Surrogate-model predictions

Q: What does estimated r2SCAN+rVV10 give for a hexagonal NbN(10-10)/cubic Nb3Sn(100) junction?
A: The interfacial work of separation is 2.81 J/m^2.

Task: estimate the estimated r2SCAN+rVV10 result for a defect chalcopyrite ZnIn2Se4(001)/orthorhombic BaSiO3(001) junction.
Answer: interfacial work of separation 0.75 J/m^2

Q: What does estimated r2SCAN+rVV10 give for a cubic Pd3Sn(111)/tetragonal TiAlN2(001) [rock salt (100)] junction?
A: The interfacial work of separation is 2.33 J/m^2.

Q: What does estimated r2SCAN+rVV10 give for an orthorhombic PtO2(010)/cubic Li3Sb(110) junction?
A: The interfacial work of separation is 3.54 J/m^2.

Task: estimate the estimated r2SCAN+rVV10 result for a cubic LaRu2(100)/cubic AuZn(111) junction.
Answer: interfacial work of separation 2.76 J/m^2

Q: What does estimated r2SCAN+rVV10 give for a vacancy-ordered double perovskite Cs2ZrCl6(110)/monoclinic Lu2WO6(001) junction?
A: The interfacial work of separation is 0.6 J/m^2.

Task: estimate the estimated r2SCAN+rVV10 result for TiAl(101) on B-ended Mo2B(001) (CuAl2 structure) (remark: this method has passed no lab check, and failed one on pairs that react).
Answer: interfacial work of separation 4.34 J/m^2

Task: estimate the estimated r2SCAN+rVV10 result for Fm-3m HgPo(100) on Fd-3m Bi2Ru2O7(100).
Answer: interfacial work of separation 1.07 J/m^2

Q: What does estimated r2SCAN+rVV10 give for Al(001) on LiCl(001) (rock salt structure) (remark: this method failed a lab check: a work of adhesion's change between two substrates)?
A: The interfacial work of separation is 0.24 J/m^2.

Q: What does estimated r2SCAN+rVV10 give for an orthorhombic CaCl2(100)/orthorhombic Sr2Si(010) junction?
A: The interfacial work of separation is 0.59 J/m^2.

Q: What does estimated r2SCAN+rVV10 give for Fm-3m ThN(100) on P63/mmc C(0001)?
A: The interfacial work of separation is 1.25 J/m^2.

Task: estimate the estimated r2SCAN+rVV10 result for a hcp Lu(10-10)/hexagonal Ru(10-11) junction.
Answer: interfacial work of separation 4.52 J/m^2

Q: What does estimated r2SCAN+rVV10 give for Im-3m Fe(110) on Pm-3m Ca3SnO(100) (remark: this method failed a lab check: work of separation)?
A: The interfacial work of separation is 1.13 J/m^2.

Q: What does estimated r2SCAN+rVV10 give for a rock-salt MgO(100)/tetragonal FeGa3(101) junction?
A: The interfacial work of separation is 0.64 J/m^2.

Task: estimate the estimated r2SCAN+rVV10 result for a trigonal MgCl2(0001)/rhombohedral KLaTe2(0001) junction.
Answer: interfacial work of separation 0.14 J/m^2

Q: What does estimated r2SCAN+rVV10 give for a cubic Cs2PtCl6(110)/rhombohedral IrF3(10-14) junction?
A: The interfacial work of separation is 1.01 J/m^2.

Q: What does estimated r2SCAN+rVV10 give for a monoclinic Ca3V2O8(11-2)/tetragonal BaCu2O2(100) junction?
A: The interfacial work of separation is 0.85 J/m^2.

Q: What does estimated r2SCAN+rVV10 give for a β-W(100)/fcc Pb(110) junction?
A: The interfacial work of separation is 2.64 J/m^2.

Q: What does estimated r2SCAN+rVV10 give for a c-BN(110)/trigonal La2O2S(0001) junction?
A: The interfacial work of separation is 1.66 J/m^2.

Task: estimate the estimated r2SCAN+rVV10 result for a paraelectric BaAl2O4(0001)/tetragonal ZrO2(100) junction.
Answer: interfacial work of separation 2.05 J/m^2

Task: estimate the estimated r2SCAN+rVV10 result for an orthorhombic PtGe2(110)/orthorhombic SiSe2(010) junction (remark: this method failed a lab check: work of separation).
Answer: interfacial work of separation 0.23 J/m^2

Q: What does estimated r2SCAN+rVV10 give for a cubic La(111)/tetragonal Ni3P(110) junction?
A: The interfacial work of separation is 2.91 J/m^2.

Task: estimate the estimated r2SCAN+rVV10 result for a rutile IrO2(101)/trigonal CaMg2N2(0001) junction (remark: this method failed a lab check: work of separation).
Answer: interfacial work of separation 1.46 J/m^2

Q: What does estimated r2SCAN+rVV10 give for a bcc K(110)/trigonal Ni2In3(01-11) junction?
A: The interfacial work of separation is 1.01 J/m^2.

Q: What does estimated r2SCAN+rVV10 give for a β-Zr2N2S(0001)/cubic Li2S(111) junction?
A: The interfacial work of separation is 0.36 J/m^2.

Q: What does estimated r2SCAN+rVV10 give for a cubic ZnSe(110)/1:2 ordered perovskite Ba3MgNb2O9(11-20) junction?
A: The interfacial work of separation is 0.91 J/m^2.

Task: estimate the estimated r2SCAN+rVV10 result for a tetragonal Mn3Ga(001)/cubic MgAg(100) junction.
Answer: interfacial work of separation 2.37 J/m^2

Q: What does estimated r2SCAN+rVV10 give for a cubic Cu3Au(100)/hexagonal Hf5Ge3(10-10) junction?
A: The interfacial work of separation is 3.74 J/m^2.

Q: What does estimated r2SCAN+rVV10 give for an α-V2C(110)/monoclinic ScTaO4(110) junction (remark: this method failed a lab check: work of separation)?
A: The interfacial work of separation is 3.13 J/m^2.

Task: estimate the estimated r2SCAN+rVV10 result for a rutile IrO2(101)/tetragonal SrWO4(101) junction (remark: this method failed a lab check: work of separation).
Answer: interfacial work of separation 0.88 J/m^2

Q: What does estimated r2SCAN+rVV10 give for Y(0001) on a Ti-ended Ti5Si3(10−11) substrate (remark: this method has passed no lab check, and failed one on pairs that react)?
A: The interfacial work of separation is 2.84 J/m^2.

Q: What does estimated r2SCAN+rVV10 give for a bcc Nb(110)/tetragonal Ba2ZrO4(001) junction (remark: this method failed a lab check: work of separation)?
A: The interfacial work of separation is 1.05 J/m^2.